{"formula": "Ba₃SiO₅(112) [I4/mcm]/NdSb(100) [Fm3̄m]", "xc": "ML-r²SCAN+rVV10", "remark": "this method failed a lab check", "interface separation energy [J m-2]": 0.57}